{"compound": "Cu2Mg6Zn3Si2", "space_group": "P-43m", "method": "ML-r2SCAN", "ΔHf [eV/atom]": 0.0}
{"compound": "Co6Bi7W6O40", "space_group": "Immm", "method": "ML-r2SCAN", "ΔHf [eV/atom]": -1.6}
{"compound": "BiCu2SbS4", "space_group": "P21/c", "method": "ML-r2SCAN+rVV10", "ΔHf [eV/atom]": -0.3}
{"compound": "Lu3InC", "space_group": "P63/mmc", "method": "ML-r2SCAN", "ΔHf [eV/atom]": -0.6}
{"compound": "LiGa4GeSb3", "space_group": "P-42m", "method": "ML-r2SCAN+rVV10", "ΔHf [eV/atom]": -0.2}
{"compound": "Li3TaSeS3", "space_group": "R3m", "method": "ML-r2SCAN+rVV10", "ΔHf [eV/atom]": -1.3}
{"compound": "NiW2O7", "space_group": "P-3", "method": "ML-r2SCAN+U+rVV10", "ΔHf [eV/atom]": -2.0}
{"compound": "KRa3TaO6", "space_group": "R-3c", "method": "ML-r2SCAN", "ΔHf [eV/atom]": -2.8}
{"compound": "Zn2Mn2Nb2Se9", "space_group": "P-3c1", "method": "ML-HSE06", "ΔHf [eV/atom]": -0.8}
{"compound": "Li2Cu2CrTe4", "space_group": "P-3m1", "method": "ML-optB86b-vdW", "ΔHf [eV/atom]": -0.3}
{"compound": "LaPuMn13C3", "space_group": "P-1", "method": "ML-r2SCAN", "ΔHf [eV/atom]": 0.0}
{"compound": "Pt3Se2", "space_group": "R32", "method": "ML-r2SCAN+rVV10", "ΔHf [eV/atom]": -0.2}